Estimates for ideal, clean interfaces

cubic InSb(100) with a cubic V₃Ge(100) overlayer by ML-estimated r2SCAN+rVV10 (remark: this method failed a lab check: work of separation) => W_sep 2.6 J/m^2
Pnma Nb2C(100) on I4/mmm WSi2(001) by ML-estimated r2SCAN+rVV10 => W_sep 4.06 J/m^2
P63/mmc AuSn(10-10) on P63/mmc Ti3Al(20-21) by ML-estimated r2SCAN+rVV10 => W_sep 2.75 J/m^2
tetragonal CuGaSe₂(103) with a tetragonal MoO₂(100) overlayer by ML-estimated r2SCAN+rVV10 (remark: this method failed a lab check: work of separation) => W_sep 0.9 J/m^2
P63/mmc Os(10-10) on P63mc InN(11-20) by ML-estimated r2SCAN+rVV10 (remark: this method failed a lab check: work of separation) => W_sep 3.43 J/m^2
hexagonal Zr₅Al₃C(0001) with a tetragonal TiAl(101) overlayer by ML-estimated r2SCAN+rVV10 => W_sep 3.17 J/m^2
monoclinic Ga₂Se₃(010) with a trigonal Co₂AlSi₂(0001) overlayer by ML-estimated r2SCAN+rVV10 (remark: this method failed a lab check: work of separation) => W_sep 0.77 J/m^2
rhombohedral KSmS₂(101̄4) with a tetragonal Ba₂ZrO₄(001) overlayer by ML-estimated r2SCAN+rVV10 => W_sep 1.01 J/m^2
cubic RbBr(100) with a tetragonal SrWO₄(101) overlayer by ML-estimated r2SCAN+rVV10 => W_sep 0.42 J/m^2
tetragonal TaAs(001) with an orthorhombic Nb₃B₄(101) overlayer by ML-estimated r2SCAN+rVV10 => W_sep 5.04 J/m^2
cubic YAg(100) with a hexagonal YGa₂(0001) overlayer by ML-estimated r2SCAN+rVV10 => W_sep 3.04 J/m^2
cubic Na(100) with an orthorhombic Zr₃AlN(021) overlayer by ML-estimated r2SCAN+rVV10 => W_sep 1.1 J/m^2
Na(110)/TaN-terminated TaN(101̄1) (tungsten carbide structure) stack by ML-estimated r2SCAN+rVV10 (remark: this method has passed no lab check, and failed one on pairs that react) => W_sep 1.25 J/m^2
tetragonal WSi₂(001) with a cubic TiRe(111) overlayer by ML-estimated r2SCAN+rVV10 => W_sep 5.57 J/m^2
Fd-3m PrMg2(110) on P63/mcm Ti5Si3(10-10) by ML-estimated r2SCAN+rVV10 => W_sep 2.71 J/m^2
cubic RhSi(110) with a cubic Al(100) overlayer by ML-estimated r2SCAN+rVV10 => W_sep 2.15 J/m^2
rhombohedral RbPrSe₂(101̄4) with a monoclinic NbTe₂(201̄) overlayer by ML-estimated r2SCAN+rVV10 (remark: this method failed a lab check: work of separation) => W_sep 0.39 J/m^2
trigonal SrZn₂As₂(0001) with an orthorhombic W₂C(101) overlayer by ML-estimated r2SCAN+rVV10 (remark: this method failed a lab check: work of separation) => W_sep 2.33 J/m^2
cubic ZrW₂(110) with a cubic K(100) overlayer by ML-estimated r2SCAN+rVV10 => W_sep 1.12 J/m^2
Pm-3m ThRh3(110) on Fd-3m Ge(110) by ML-estimated r2SCAN+rVV10 (remark: this method failed a lab check: work of separation) => W_sep 4.25 J/m^2
orthorhombic SrN₆(001) with a tetragonal CdGeAs₂(100) overlayer by ML-estimated r2SCAN+rVV10 => W_sep 0.65 J/m^2
hexagonal BaAg₅(112̄1) with a cubic TiRe(110) overlayer by ML-estimated r2SCAN+rVV10 => W_sep 2.56 J/m^2
P6222 NbGe2(0001) on P3121 Se(10-10) by ML-estimated r2SCAN+rVV10 (remark: this method failed a lab check: work of separation) => W_sep 1.67 J/m^2
cubic Li₂Se(110) with a rhombohedral PdCoO₂(011̄2) overlayer by ML-estimated r2SCAN+rVV10 (remark: this method failed a lab check: work of separation) => W_sep 1.16 J/m^2
cubic Ni₃Ge(100) with a hexagonal Pt₂Ge(101̄1) overlayer by ML-estimated r2SCAN+rVV10 => W_sep 4.16 J/m^2
Fm-3m PtIn2(111) on Fm-3m Na2Te(111) by ML-estimated r2SCAN+rVV10 (remark: this method failed a lab check: work of separation) => W_sep 0.47 J/m^2
tetragonal ThOS(001) with a cubic SrN₂O₆(100) overlayer by ML-estimated r2SCAN+rVV10 => W_sep 0.53 J/m^2
cubic ScAuSn(100) with a tetragonal InGaSb₂(001) [zincblende (100)] overlayer by ML-estimated r2SCAN+rVV10 => W_sep 1.99 J/m^2
tetragonal Sn(100) with a cubic Co₂MnGe(110) overlayer by ML-estimated r2SCAN+rVV10 => W_sep 2.26 J/m^2
rhombohedral CaCO₃(0001) with a cubic YNi₂(111) overlayer by ML-estimated r2SCAN+rVV10 (remark: this method failed a lab check: work of separation) => W_sep 1.18 J/m^2
monoclinic As₂Se₃(010) with a cubic TiPtGe(100) overlayer by ML-estimated r2SCAN+rVV10 => W_sep 1.1 J/m^2
orthorhombic BaCl₂(001) with a cubic SiC₂N₄(111) overlayer by ML-estimated r2SCAN+rVV10 => W_sep 0.81 J/m^2